Predictions of a model fitted to DFT for known or invented materials (not first-principles results):

With ML-r2SCAN with HSE06 band edges, we obtain for GdB2 on AlGaN2(000-1) (remark: this method failed a lab check; 4f levels left out) a Schottky barrier to the conduction band of 0.85 eV. Calculations on the VAu$_{2}$/3C-SiC (110) contact with ML-r2SCAN with HSE06 band edges (remark: this method failed a lab check) yield a Schottky barrier to the conduction band of 0.46 eV. Calculations on the IrGa/GaP (110) contact with ML-r2SCAN with HSE06 band edges (remark: this method failed a lab check) yield a Schottky barrier to the conduction band of 1.28 eV. With ML-r2SCAN with HSE06 band edges, we obtain for the NbPd$_{3}$/Si (110) contact, with As segregation (remark: this method failed a lab check) a Schottky barrier to the conduction band of 0.43 eV. Calculations on the Nb$_{4}$N$_{5}$/O-terminated diamond (001) contact with ML-r2SCAN with HSE06 band edges (remark: this method failed a lab check) yield a Schottky barrier to the conduction band of 3.27 eV. With ML-r2SCAN with HSE06 band edges, we obtain for the TiCu$_{2}$Al/Ga$_{2}$AsP (001) contact (remark: this method failed a lab check) a Schottky barrier to the conduction band of 0.84 eV. With ML-r2SCAN with HSE06 band edges, we obtain for the Pd$_{3}$Sn/AlAs (110) contact (remark: this method failed a lab check) a Schottky barrier to the conduction band of 0.90 eV. With ML-r2SCAN with HSE06 band edges, we obtain for the Ta$_{3}$Sn/AlGaN$_{2}$ (000-1) contact (remark: this method failed a lab check) a Schottky barrier to the conduction band of 1.79 eV. With ML-r2SCAN with HSE06 band edges, we obtain for the LaGa$_{2}$/InGaAs$_{2}$ (110) contact (remark: this method failed a lab check) a Schottky barrier to the conduction band of -0.18 eV. Calculations on the Pt$_{3}$Sn/GaAs (001) contact with ML-r2SCAN with HSE06 band edges (remark: this method failed a lab check) yield a Schottky barrier to the conduction band of 0.68 eV. With ML-r2SCAN with HSE06 band edges, we obtain for ZrSi on c-BN(110) (remark: this method failed a lab check) a Schottky barrier to the conduction band of 3.08 eV. With ML-r2SCAN with HSE06 band edges, we obtain for the TaC/InGaAs$_{2}$ (001) contact (remark: this method failed a lab check) a Schottky barrier to the conduction band of -0.16 eV. Calculations on the PtBi$_{2}$/β-Ga$_{2}$O$_{3}$ (-201) contact with ML-r2SCAN with HSE06 band edges (remark: this method failed a lab check) yield a Schottky barrier to the conduction band of 0.66 eV. Calculations on the PtSn/ZnO (000-1) contact with ML-r2SCAN with HSE06 band edges (remark: this method failed a lab check) yield a Schottky barrier to the conduction band of 0.37 eV. Calculations on the NbCrN/AlP (001) contact with ML-r2SCAN with HSE06 band edges (remark: this method failed a lab check) yield a Schottky barrier to the conduction band of 0.64 eV. Calculations on the YAg/AlGaN$_{2}$ (10-10) contact with ML-r2SCAN with HSE06 band edges (remark: this method failed a lab check) yield a Schottky barrier to the conduction band of 1.68 eV. With ML-r2SCAN with HSE06 band edges, we obtain for the Ti$_{3}$Ir/InP (001) contact (remark: this method failed a lab check) a Schottky barrier to the conduction band of 0.33 eV. Calculations on the Ti$_{3}$SiC$_{2}$/O-terminated diamond (001) contact with ML-r2SCAN with HSE06 band edges (remark: this method failed a lab check) yield a Schottky barrier to the conduction band of 3.66 eV. With ML-r2SCAN with HSE06 band edges, we obtain for ScSi on β-Ga2O3(001) (remark: this method failed a lab check) a Schottky barrier to the conduction band of -0.10 eV. Calculations on the WNi$_{4}$/diamond (110) contact with ML-r2SCAN with HSE06 band edges (remark: this method failed a lab check) yield a Schottky barrier to the conduction band of 4.40 eV. With ML-r2SCAN with HSE06 band edges, we obtain for LaS on Si(001), with segregated Li (remark: this method failed a lab check) a Schottky barrier to the conduction band of 0.46 eV. Calculations on Ni2Si on AlGaN2(000-1) with ML-r2SCAN with HSE06 band edges (remark: this method failed a lab check) yield a Schottky barrier to the conduction band of 1.82 eV. Calculations on the ZrCu$_{5}$/SiGe (110) contact with ML-r2SCAN with HSE06 band edges (remark: this method failed a lab check) yield a Schottky barrier to the conduction band of 0.53 eV. With ML-r2SCAN with HSE06 band edges, we obtain for PtSb on 3C-SiC(110) (remark: this method failed a lab check) a Schottky barrier to the conduction band of 0.69 eV.